Learned estimates of DFT results for known or invented materials:

At the ML-DFT-r2SCAN level, Ra6Ac3TaSb3AsO22 (Cc, #9) shows an energy of formation of -2.71 eV/atom.